Estimated by a model fitted to DFT

ML-predicted HSE06 predicts that one N atom in an interstitial position next to an extra N atom between lattice sites in m-HfO2 (remark: shallow levels aren't counted) has a 0/-2 level, VBM-referenced of 3.18 eV.